A fitted model's guesses for known or invented materials

Q: What does ML-hybrid DFT (HSE06) give for the (100) face of orthorhombic SrZrO₃ in No. 62 (from the bulk band edges)?
A: The valence band maximum below the vacuum level is 7.28 eV.

Q: What does ML-r2SCAN+D3 give for amorphous Te13Ge8Si14Se65 (remark: a learned potential made the glass)?
A: The predicted bandgap energy with band tails omitted is 1.68 eV.